Machine-learning estimates, not calculations

| formula | theory | work of separation [J/m²] |
|---|---|---|
| Im-3m tantalum(100) covered by Cmcm YGe$_3$(010) | ML-r²SCAN+rVV10 | 4.4 |
| Cmcm zirconium disilicide (010) covered by P4/mmm titanium aluminide (110) | ML-r²SCAN+rVV10 | 3.69 |